Machine-learning estimates, not calculations

Calculations on Mg atom at an interstitial site with charge +2 in 4H-SiC with estimated r2SCAN yield a migration barrier of 2.43 eV.